crystal  symmetry  case  method  result
PtTe2  P-3m1  (0001) surface  ML-RPBE  adsorption energy of H by RPBE 0.82 eV
rhombohedral NaNi2Rh4  R-3m  (0001) surface  ML-DFT-r2SCAN  adsorption energy of H by r2SCAN -0.34 eV
orthorhombic La6Cu2Au  Immm  (101) surface  an ML model of the study of adsorption in HSE06 (starting from r2SCAN's structures)  adsorption energy of CO by HSE06 -2.71 eV
trigonal SrSi2  P-3m1  (0001) surface  ML-BEEF-vdW, on RPBE's structures  adsorption energy of OOH by BEEF-vdW 1.58 eV